Task: estimate the ML-r2SCAN result for GaAu3Cs4 (11-20) (space group R3m).
Answer: E_vac − EF 1.83 eV